# Output of a DFT surrogate for real and hypothetical materials

[ML-r2SCAN with HSE06 band edges] triclinic magnesium pyroborate, point defect Li_Mg (remark: further charges may be stable): (+1/0) charge transition level above the VBM = 0.54 eV
[ML-r2SCAN with HSE06 band edges] ordered Ba₀.₂₅Sr₀.₇₅F₂ (space group Pm3̄m), point defect Ni_Sr (remark: further charges may be stable): (+1/0) charge transition level above the VBM = 2.41 eV
[ML-HSE06] GaAsO4 (space group Cmcm), interstitial Ga (remark: further charges may be stable): (+1/0) charge transition level above the VBM = 4.25 eV
[ML-r2SCAN with HSE06 band edges] Ag2ZnSnS4 (space group I-4), Zn on Ag's site (remark: further charges may be stable): (+1/0) charge transition level above the VBM = 1.62 eV
[ML-DD-RSH-CAM] Sc3CuSiSe7 (space group P63), As on Se's site (remark: further charges may be stable): (+1/0) charge transition level above the VBM = 0.44 eV
[ML-r2SCAN with HSE06 band edges] ordered Mg₀.₁₂₅Cd₀.₈₇₅O (space group P3m1), point defect Hᵢ (remark: further charges may be stable): (+1/0) charge transition level above the VBM = 1.42 eV
[ML-HSE06] Ba2SiO4 (space group Pnma), C on O's site (remark: further charges may be stable): (+1/0) charge transition level above the VBM = 2.88 eV
[ML-HSE06] gadolinium pyrosilicate (space group C2/m), point defect Oᵢ (remark: further charges may be stable): (+1/0) charge transition level above the VBM = 1.00 eV